Surrogate-model predictions

estimated r2SCAN+rVV10 gives a film of hexagonal AlB2(10-12) on hexagonal MnBi(10-10) a work of separation per unit area of 1.68 J/m².
estimated r2SCAN+rVV10 predicts that a film of fcc Cu(100) on orthorhombic Bi2SiO5(100) (remark: this method failed a lab check: work of separation) has a work of separation per unit area of 1.33 J/m².
estimated r2SCAN+rVV10 predicts that a film of CrB-type NiB(010) on palmierite-type Ba3V2O8(0001) (remark: this method failed a lab check: work of separation) has a work of separation per unit area of 0.41 J/m².
estimated r2SCAN+rVV10 predicts that a film of hexagonal TiB2(10-12) on cubic ScPtSb(100) (remark: this method failed a lab check: work of separation) has a work of separation per unit area of 3.02 J/m².
estimated r2SCAN+rVV10 gives a film of cubic TiC(100) on tetragonal NiF2(100) (remark: this method failed a lab check: work of separation) a work of separation per unit area of 1.52 J/m².
estimated r2SCAN+rVV10 gives a film of orthorhombic TaNi3(001) on orthorhombic Ag3AsS4(010) (remark: this method failed a lab check: work of separation) a work of separation per unit area of 2.24 J/m².
estimated r2SCAN+rVV10 predicts that Fm-3m Ni(100) on Fm-3m VH2(110) has a work of separation per unit area of 3.91 J/m².
estimated r2SCAN+rVV10 gives Pnma NiSi(111) on Im-3m V(110) a work of separation per unit area of 5.06 J/m².
estimated r2SCAN+rVV10 predicts that Pm-3m CuAu3(111) on Fd-3m LiGa(111) has a work of separation per unit area of 1.82 J/m².
estimated r2SCAN+rVV10 gives a film of rhombohedral NaLuS2(0001) on tetragonal BaTiO3(100) a work of separation per unit area of 0.96 J/m².
estimated r2SCAN+rVV10 predicts that a film of fcc Co(110) on trigonal Nd2O2Se(0001) (remark: this method failed a lab check: work of separation) has a work of separation per unit area of 1.73 J/m².
estimated r2SCAN+rVV10 predicts that a film of orthorhombic BeSiN2(010) on tetragonal Ag2BaGeS4(001) has a work of separation per unit area of 1.07 J/m².
estimated r2SCAN+rVV10 predicts that a film of hexagonal Zn(10-10) on trigonal Co2AlSi2(01-11) has a work of separation per unit area of 2.01 J/m².
estimated r2SCAN+rVV10 gives a film of hexagonal Hf(0001) on TiO2(112) (I4_1/amd) (remark: this method failed a lab check: work of separation) a work of separation per unit area of 3.09 J/m².
estimated r2SCAN+rVV10 predicts that a film of CsCl-type YbIn(100) on tetragonal Cr5B3(112) has a work of separation per unit area of 2.9 J/m².
estimated r2SCAN+rVV10 predicts that a film of orthorhombic AuSn4(110) on hexagonal C(0001) has a work of separation per unit area of 0.32 J/m².
estimated r2SCAN+rVV10 gives a film of α-W(110) on monoclinic BiO2(100) (remark: this method failed a lab check: work of separation) a work of separation per unit area of 3.87 J/m².
estimated r2SCAN+rVV10 predicts that Pnma Ni2Ge(001) on Pm-3n Nb3Au(100) has a work of separation per unit area of 4.39 J/m².
estimated r2SCAN+rVV10 predicts that a film of orthorhombic LaYO3(001) on cubic AlSb(110) has a work of separation per unit area of 1.83 J/m².
estimated r2SCAN+rVV10 gives Pnnm CrB4(101) on Fm-3m MgSe(100) (remark: this method failed a lab check: work of separation) a work of separation per unit area of 1.09 J/m².
estimated r2SCAN+rVV10 gives a film of B2 TiRe(110) on tetragonal CuAlS2(101) (remark: this method failed a lab check: work of separation) a work of separation per unit area of 2.36 J/m².
estimated r2SCAN+rVV10 gives P21212 Pd7Se4(010) on P63/mmc Ti2AlC(0001) a work of separation per unit area of 4.19 J/m².
estimated r2SCAN+rVV10 predicts that Cmcm YSi(111) on Pnma Pt2Ge3(100) has a work of separation per unit area of 2.67 J/m².
estimated r2SCAN+rVV10 gives a film of orthorhombic KNbO3(010) on orthorhombic LaScO3(001) a work of separation per unit area of 2.68 J/m².